Ga5GeBi25O47 (P1, triclinic); ML-r²SCAN (remark: without LO-TO splitting); highest-frequency Γ mode without LO–TO splitting 743 cm^-1
ordered CdSnSb0.5P1.5 (40-1) surface (C2, monoclinic); ML-r²SCAN+rVV10; specific surface energy 0.72 J m⁻²
1T-TaS2/1L TiS3; ML-r²SCAN+rVV10 with HSE06 band edges (remark: this method failed a lab check); Ec − EF at the interface 0.59 eV
Cs2TeCl2F4 (P-1, triclinic); ML-r²SCAN; electron effective mass 2.51 m_e